Machine-learning estimates, not calculations

Compound & Functional & Remark & Result \\
\hline
Pnma BiCuS$_{2}$(100)/Fm$\bar{3}$m SrF$_{2}$(111) junction & surrogate r²SCAN+rVV10 & - & separation work 0.41 J/m^2 \\
P6$_{3}$/mmc TaS$_{2}$(0001)/P$\bar{6}$2m Pd$_{2}$Ge(11$\bar{2}$1) junction & surrogate r²SCAN+rVV10 & - & separation work 1.09 J/m^2 \\
P21/m TiS3(10-1) on Ibam Ba2ZnAs2(010) & surrogate r²SCAN+rVV10 & - & separation work 0.7 J/m^2 \\
Cmme Pb2OClF(111) on R-3m Sr2NI(11-20) & surrogate r²SCAN+rVV10 & - & separation work 0.98 J/m^2 \\
Pm$\bar{3}$m HoRh(110)/P6/mmm NbB$_{2}$(11$\bar{2}$0) junction & surrogate r²SCAN+rVV10 & - & separation work 3.47 J/m^2 \\
Fm$\bar{3}$m TaC(100)/P$\bar{3}$m1 BaMg$_{2}$As$_{2}$(10$\bar{1}$1) junction & surrogate r²SCAN+rVV10 & this method failed a lab check: work of separation & separation work 0.8 J/m^2 \\
P$\bar{6}$m2 LiPd(10$\bar{1}$0)/Pnnm CuSe$_{2}$(010) junction & surrogate r²SCAN+rVV10 & - & separation work 1.76 J/m^2 \\
Ga(010) on a CoSi$_{2}$(111) substrate & surrogate r²SCAN+rVV10 & this method has passed no lab check, and failed one on pairs that react & ideal work of separation (W$_{sep}$) 2.57 J/m^2 \\
Fm$\bar{3}$m Au(100)/Pm$\bar{3}$m SrMnO$_{3}$(100) junction & surrogate r²SCAN+rVV10 & this method failed a lab check: work of separation & separation work 1.38 J/m^2 \\
P6$_{3}$/mcm Zr$_{5}$Ge$_{3}$(10$\bar{1}$0)/Pm$\bar{3}$m VIr$_{3}$(100) junction & surrogate r²SCAN+rVV10 & - & separation work 5.24 J/m^2 \\
F$\bar{4}$3m InSb(110)/Fm$\bar{3}$m NaCl(100) junction & surrogate r²SCAN+rVV10 & - & separation work 0.17 J/m^2 \\
Pnnm OsSb2(010) on C2/m HgCdO2(010) & surrogate r²SCAN+rVV10 & - & separation work 0.81 J/m^2 \\
P6$_{3}$/mmc MnAs(10$\bar{1}$0)/Fm$\bar{3}$m GeTe(111) junction & surrogate r²SCAN+rVV10 & this method failed a lab check: work of separation & separation work 0.67 J/m^2 \\
F$\bar{4}$3m CdTe(110)/P2$_{1}$/m TiS$_{3}$(10$\bar{1}$) junction & surrogate r²SCAN+rVV10 & - & separation work 0.32 J/m^2 \\
Pm-3m PdCu3(110) on Pm-3m LaAlO3(110) & surrogate r²SCAN+rVV10 & this method failed a lab check: work of separation & separation work 1.59 J/m^2 \\
I4$_{1}$/a CaZnF$_{4}$(112)/C2/c Nb$_{2}$O$_{5}$(111) junction & surrogate r²SCAN+rVV10 & - & separation work 1.1 J/m^2 \\
Pm$\bar{3}$m LaSn$_{3}$(111)/P6$_{3}$/m Nb$_{3}$Se$_{4}$(11$\bar{2}$0) junction & surrogate r²SCAN+rVV10 & - & separation work 0.93 J/m^2 \\
I4/mmm OsAl$_{2}$(001)/P$\bar{3}$m1 CaI$_{2}$(0001) junction & surrogate r²SCAN+rVV10 & - & separation work 0.22 J/m^2 \\
Pm$\bar{3}$m TbZn(100)/I4/mmm In(001) junction & surrogate r²SCAN+rVV10 & - & separation work 2.25 J/m^2 \\
Rh(111) on a MoB(110) substrate & surrogate r²SCAN+rVV10 & this method has passed no lab check, and failed one on pairs that react & ideal work of separation (W$_{sep}$) 4.65 J/m^2 \\
I$\bar{4}$2m V$_{3}$S(110)/Pm$\bar{3}$n Mo$_{3}$Ge(100) junction & surrogate r²SCAN+rVV10 & - & separation work 3.78 J/m^2 \\
I4/mcm Ta$_{2}$Ni(110)/P3$_{1}$21 AlAsO$_{4}$(0001) junction & surrogate r²SCAN+rVV10 & this method failed a lab check: work of separation & separation work 3.76 J/m^2 \\
P$\bar{3}$1c Ti$_{3}$O(0001)/Fm$\bar{3}$m TbTe(100) junction & surrogate r²SCAN+rVV10 & - & separation work 2.18 J/m^2 \\
I4$_{1}$/a CaMoO$_{4}$(001)/P4$_{3}$2$_{1}$2 ZnP$_{2}$(001) junction & surrogate r²SCAN+rVV10 & - & separation work 0.74 J/m^2 \\
P6/mmm YCo5(0001) on Cmcm Hf3AlN(001) & surrogate r²SCAN+rVV10 & - & separation work 4.11 J/m^2 \\
Fm$\bar{3}$m Th(100)/P6/mmm HfB$_{2}$(11$\bar{2}$0) junction & surrogate r²SCAN+rVV10 & - & separation work 3.95 J/m^2 \\
I4/m Ti$_{4}$O$_{5}$(001)/Pnma Pd$_{3}$B(110) junction & surrogate r²SCAN+rVV10 & - & separation work 2.38 J/m^2 \\
Pm$\bar{3}$m ScPt(111)/R$\bar{3}$c GaF$_{3}$(0001) junction & surrogate r²SCAN+rVV10 & this method failed a lab check: work of separation & separation work 3.12 J/m^2 \\
Fm$\bar{3}$m CdF$_{2}$(110)/Pnma Ca$_{3}$SiO(100) junction & surrogate r²SCAN+rVV10 & - & separation work 2.36 J/m^2 \\
Fm$\bar{3}$m La(110)/P6/mmm LaZn$_{5}$(0001) junction & surrogate r²SCAN+rVV10 & - & separation work 2.45 J/m^2 \\
Co(0001) on a LiGaO$_{2}$(010) substrate & surrogate r²SCAN+rVV10 & this method failed a lab check: a work of adhesion's change between two substrates & ideal work of separation (W$_{sep}$) 1.67 J/m^2 \\
Pmmn RuB$_{2}$(100)/I4/mcm Ta$_{2}$Si(101) junction & surrogate r²SCAN+rVV10 & - & separation work 4.21 J/m^2 \\